# Machine-learning estimates for possibly hypothetical materials (not first-principles results)

## triclinic Sr<sub>2</sub>Ni(SeO<sub>3</sub>)<sub>3</sub> (space group No. 2)
ML-r2SCAN+U results
modulus of rigidity (G): 24.8 GPa

## glassy Ga<sub>0.14</sub>Ge<sub>0.09</sub>Si<sub>0.1</sub>Te<sub>0.67</sub>
ML-r2SCAN+D3 results
remark: a learned potential made the glass
energy of formation: -0.07 eV/atom

## orthorhombic ordered Mg<sub>0.5</sub>Zn<sub>0.5</sub>Se (space group No. 31), point defect Al<sub>Zn</sub>, Δμ at the growth limit of lowest defect ΔH<sub>f</sub>
ML-r2SCAN+rVV10 with HSE06 band edges results
remark: further charges may be stable
defect formation energy at mid-gap: -0.35 eV

## Rh(001) bonded to Mo<sub>2</sub>B(101)
ML-r2SCAN+rVV10 results
remark: this method failed a lab check
W<sub>sep</sub>: 5.49 J m-2

## amorphous Cu68Zr21Y11 oxide
ML-r2SCAN+rVV10 results
remark: a learned potential made the glass
formation energy E<sub>f</sub>: -2.19 eV/atom

## trigonal Sr<sub>3</sub>Fe<sub>3</sub>SbGe<sub>2</sub>O<sub>14</sub> (space group No. 150)
ML-r2SCAN+U results
conduction-band effective mass: 7.0 m0

## tetragonal TeSiAs<sub>2</sub> (space group No. 122), Te<sub>i</sub> migration, ion charge: 2, path: the easiest
ML-r2SCAN on a learned potential's paths results
E<sub>m</sub>: 0.34 eV

## Si<sub>3</sub>Pt/a-HfO<sub>2</sub> interface
ML-r²SCAN results
remark: a learned potential made the glass; this method failed a lab check
eWF: 3.74 eV

## orthorhombic Y<sub>4</sub>Al<sub>3</sub>Zn<sub>4</sub>As<sub>3</sub>O<sub>22</sub> (space group No. 60), T = 300 K
ML-r²SCAN results
isotopically pure lattice thermal conductivity: 4.6 W m-1 K-1

## amorphous As34S43Se23
ML-r2SCAN with HSE06's shift results
remark: a learned potential made the glass; this method failed a lab check
estimated E<sub>g</sub> (Tauc): 1.87 eV

## tetragonal MgIr<sub>11</sub> (space group No. 141), (112) face
ML-r²SCAN results
r2SCAN E<sub>ad</sub>(H<sub>2</sub>O): -0.83 eV

## TbTaO₄ (space group #15), manganese atom occupying a terbium lattice site (MnTb), optimal growth conditions for forming the defect
ML-r2SCAN with HSE06 band edges results
remark: further charges may be stable
defect formation energy at mid-gap: 0.87 eV

## Pnma SrZrO3(010) on I4/mmm Ba3In2O6(001)
ML-r2SCAN+rVV10 with HSE06 band edges results
hole barrier from SrZrO<sub>3</sub> into Ba<sub>3</sub>In<sub>2</sub>O<sub>6</sub>: -0.67 eV

## interface between Mo<sub>3</sub>Ge and GaAs(001)
ML-r²SCAN results
interface energy E<sub>int</sub>: 1.41 J m-2

## orthorhombic KNb<sub>3</sub>O<sub>8</sub> (space group No. 63)
ML-r²SCAN results
high-frequency dielectric constant: 3.89

## amorphous SiO2/HfO2 with an oxide layer of 75% Rb and 25% Sc
ML-r²SCAN results
remark: a learned potential made the glass; this method failed a lab check; the HfO2 is largely crystalline
gate threshold voltage shift: -1.669 V